Values estimated by a neural network for known or invented materials

La$_3$YAl$_4$Fe$_6$Ag$_2$ [Cm, No. 8] | ML-DFT-r2SCAN | E$_{form}$: -0.15 eV per atom
InAlTe$_3$ [Cm, No. 8] | ML-r2SCAN+rVV10 | E$_{form}$: -0.45 eV per atom